Machine-learning estimates, not calculations

Crystal & Symmetry & Case & Method & Remark & Result \\
\hline
zinc-blende GaAs & - & O at an As site beside Fe at a Ga site & ML-estimated HSE06 & shallow levels aren't counted & transition level above valence band (0/-2) 1.3 eV \\
β-Ga2O3 & - & In on Ga's site next to Na on Ga's site & ML-HSE06 & shallow levels aren't counted & transition level above valence band (-1/-2) 1.39 eV \\
monoclinic ZrO2 & - & In on the Zr site paired with Si at a Zr site & ML-predicted HSE06 & shallow levels aren't counted & -1/-2 charge-state transition energy above the VBM 4.99 eV \\
wurtzite GaN & - & complex of substitutional hafnium on the gallium sublattice and niobium replacing a gallium atom & ML-predicted HSE06 & shallow levels aren't counted & thermodynamic charge transition level (+2/+1) from the valence band 2.12 eV \\
monoclinic HfO2 & P21/c & Ta on Hf's site next to interstitial Cu & ML-HSE06 & shallow levels aren't counted & transition level above valence band (+1/0) 4.68 eV \\
4H-SiC & - & potassium atom at an interstitial site beside a vacant carbon site & ML-predicted HSE06 & shallow levels aren't counted & +1/0 level relative to the VBM 1.89 eV \\
zircon, ZrSiO4 & - & first-neighbour pair formed by the Co_i defect and one Ni atom in an interstitial position & ML-HSE06 & shallow levels aren't counted & ε(+1/0) above the valence band maximum 5.27 eV \\
InGaZnO4 & P2/m & Fe on Ga's site next to Sn on In's site, an ordered alloy & ML-HSE06 & shallow levels aren't counted & +2/+1 charge-state transition energy above the VBM 0.06 eV \\
silicon & - & Co_i defect as a nearest neighbour of the Bi_Si substitutional defect & estimated HSE06 & shallow levels aren't counted & position of the +2/+1 level above the VBM 0.71 eV \\
HfZrO4 & Pc & Cu substituting for Zr beside Al in place of one Hf atom, an ordered alloy & ML-HSE06 & shallow levels aren't counted & -2/-3 level relative to the VBM 2.12 eV \\
hafnon, HfSiO4 & - & Sr occupying one Si site in the first coordination shell of the La_Si substitutional defect & surrogate HSE06 & shallow levels aren't counted & -1/-2 thermodynamic level (from VBM) 2.56 eV \\
rutile TiO2 & - & interstitial F next to interstitial N & ML-predicted HSE06 & shallow levels aren't counted & +1/0 thermodynamic level (from VBM) 1.53 eV \\
hexagonal La2O3 & - & Ca on La's site next to P on O's site & surrogate HSE06 & shallow levels aren't counted & thermodynamic +6/+4 level above the valence band 1.64 eV \\
α-Al2O3 & - & Sn in place of one Al atom beside a C_Al substitution & ML-predicted HSE06 & shallow levels aren't counted & E(-3/-4) − E_VBM 6.58 eV \\
wurtzite AlN & P63mc & hydrogen atom at an interstitial site paired with an O_i interstitial & ML-predicted HSE06 & shallow levels aren't counted & thermodynamic +1/-1 level above the valence band 2.31 eV \\
B1 MgO & - & In occupying one Mg site as a nearest neighbour of substitutional Ga on the Mg site & estimated HSE06 & shallow levels aren't counted & ε(0/-1) referenced to the valence band edge 6.39 eV \\